ML estimates for possibly hypothetical materials (not first-principles results)

Calculations on the (101) CsLaMo2O8 surface (P2/c) (from the bulk band edges) with ML-DFT-HSE06 yield an electron affinity of 2.80 eV.